Surrogate-model predictions

Task: estimate the ML-r2SCAN+rVV10 result for YMg(100) on top of TiGa<sub>3</sub>(112).
Answer: work of separation per unit area 2.58 J/m^2

Task: estimate the ML-r2SCAN+rVV10 result for Po(100) on top of Mn<sub>2</sub>Au(001).
Answer: work of separation per unit area 2.07 J/m^2

Task: estimate the ML-r2SCAN+rVV10 result for the TaN(11−20) (ε-TaN type)–Be(0001) interface (remark: this method has passed no lab check, and failed one on pairs that react).
Answer: interface separation energy 1.95 J/m^2

Q: What does ML-r2SCAN+rVV10 give for NiSb(10-10) on top of NbB(001)?
A: The work of separation per unit area is 2.31 J/m^2.

Task: estimate the ML-r2SCAN+rVV10 result for PtCoO<sub>2</sub>(01-12) on top of CuCrO<sub>2</sub>(01-12) (remark: this method failed a lab check: work of separation).
Answer: work of separation per unit area 2.81 J/m^2

Task: estimate the ML-r2SCAN+rVV10 result for Ca(110) on top of RuAs<sub>2</sub>(010) (remark: this method failed a lab check: work of separation).
Answer: work of separation per unit area 2.44 J/m^2

Task: estimate the ML-r2SCAN+rVV10 result for the β-YF3-structured YF<sub>3</sub>(111)–Rh(001) interface (remark: this method failed a lab check: a work of adhesion's change between two substrates).
Answer: interface separation energy 0.74 J/m^2

Q: What does ML-r2SCAN+rVV10 give for BaZrN<sub>2</sub>(001) on top of SiSe<sub>2</sub>(110)?
A: The work of separation per unit area is 0.33 J/m^2.

Task: estimate the ML-r2SCAN+rVV10 result for I4/mcm CoSn2(110) on Pnma BaI2(001) (remark: this method failed a lab check: work of separation).
Answer: work of separation per unit area 0.51 J/m^2

Task: estimate the ML-r2SCAN+rVV10 result for Pnma CoB(110) on I4/mmm MoSi2(110).
Answer: work of separation per unit area 4.18 J/m^2

Task: estimate the ML-r2SCAN+rVV10 result for Co<sub>2</sub>FeAl(110) on top of Cu<sub>2</sub>GeSe<sub>3</sub>(010) (remark: this method failed a lab check: work of separation).
Answer: work of separation per unit area 2.13 J/m^2

Task: estimate the ML-r2SCAN+rVV10 result for SmRh(100) on top of Co<sub>2</sub>FeAl(111).
Answer: work of separation per unit area 4.43 J/m^2

Q: What does ML-r2SCAN+rVV10 give for cubic La(100) on top of Mg(10-11)?
A: The work of separation per unit area is 1.55 J/m^2.

Q: What does ML-r2SCAN+rVV10 give for PdGe(011) on top of PtGe(011)?
A: The work of separation per unit area is 2.54 J/m^2.

Q: What does ML-r2SCAN+rVV10 give for Ag(110) on top of TiB<sub>2</sub>(10-11)?
A: The work of separation per unit area is 2.18 J/m^2.

Task: estimate the ML-r2SCAN+rVV10 result for the B-ended aluminium diboride-structured HfB<sub>2</sub>(0001)–Ni(001) interface (remark: this method has passed no lab check, and failed one on pairs that react).
Answer: interface separation energy 5.43 J/m^2

Q: What does ML-r2SCAN+rVV10 give for NbB(010) on top of CrO<sub>2</sub>(100)?
A: The work of separation per unit area is 3.36 J/m^2.

Q: What does ML-r2SCAN+rVV10 give for TaRu(101) on top of V<sub>6</sub>Si<sub>5</sub>(110)?
A: The work of separation per unit area is 4.46 J/m^2.

Q: What does ML-r2SCAN+rVV10 give for I4/mcm Zr2Ni(101) on Pm-3m ErMg(100)?
A: The work of separation per unit area is 2.71 J/m^2.

Task: estimate the ML-r2SCAN+rVV10 result for Ni<sub>2</sub>Ge(100) on top of NbB(010).
Answer: work of separation per unit area 4.15 J/m^2

Task: estimate the ML-r2SCAN+rVV10 result for YH<sub>2</sub>(110) on top of LiZn(111).
Answer: work of separation per unit area 1.37 J/m^2

Q: What does ML-r2SCAN+rVV10 give for F-43m GaAs(110) on Fm-3m CdF2(110)?
A: The work of separation per unit area is 1.24 J/m^2.

Q: What does ML-r2SCAN+rVV10 give for Fe<sub>2</sub>B(101) on top of TlBiS<sub>2</sub>(01-12) (remark: this method failed a lab check: work of separation)?
A: The work of separation per unit area is 1.48 J/m^2.

Task: estimate the ML-r2SCAN+rVV10 result for LiCl(100) on top of InSb(110).
Answer: work of separation per unit area 0.2 J/m^2

Q: What does ML-r2SCAN+rVV10 give for CoPt(100) on top of Mg<sub>2</sub>V<sub>2</sub>O<sub>7</sub>(001) (remark: this method failed a lab check: work of separation)?
A: The work of separation per unit area is 1.39 J/m^2.

Q: What does ML-r2SCAN+rVV10 give for I41/amd LuPO4(110) on Fm-3m KH(100)?
A: The work of separation per unit area is 0.32 J/m^2.

Task: estimate the ML-r2SCAN+rVV10 result for SiS<sub>2</sub>(010) on top of MoSe<sub>2</sub>(0001).
Answer: work of separation per unit area 0.22 J/m^2

Q: What does ML-r2SCAN+rVV10 give for Pm-3m CsPbCl3(100) on P-3m1 MgO2H2(0001)?
A: The work of separation per unit area is 0.33 J/m^2.

Q: What does ML-r2SCAN+rVV10 give for PaN(100) on top of FeRh(100)?
A: The work of separation per unit area is 3.17 J/m^2.

Task: estimate the ML-r2SCAN+rVV10 result for CoAl(110) on top of Y<sub>2</sub>BiO<sub>2</sub>(101).
Answer: work of separation per unit area 1.6 J/m^2

Task: estimate the ML-r2SCAN+rVV10 result for Ta<sub>2</sub>C(10-10) on top of Ru(10-10).
Answer: work of separation per unit area 6.52 J/m^2

Task: estimate the ML-r2SCAN+rVV10 result for Sm<sub>2</sub>O<sub>2</sub>Se(01-11) on top of Sc<sub>2</sub>S<sub>3</sub>(001).
Answer: work of separation per unit area 0.71 J/m^2